# A fitted model's guesses for known or invented materials (not first-principles results)

1. Cd2Ni12Pd3Pt15 in F-43m, #216: ML-DFT (r2SCAN) interband imaginary permittivity ε″ at 1 eV 49.2
2. Sr3NiRu2O9 in P6_3/mmc, #194: ML-r2SCAN+U F_vib(50 K) 58.3 meV per atom
3. Y8Se in P-62m, #189: ML-DFT (r2SCAN) average sound velocity 2.76 km s⁻¹
4. BaCa2Si2Se3O3F2 in P1: ML-DFT (r2SCAN) infrared intensity sum 5990 km/mol